Surrogate-model predictions

{"compound": "4H-SiC", "space_group": "P63mc", "system": "Ge_C substitutional defect paired with substitutional Sc on the Si site at nearest-neighbour distance", "method": "ML-HSE06", "remark": "shallow levels aren't counted", "transition level above valence band (+2/+1) [eV]": 0.28}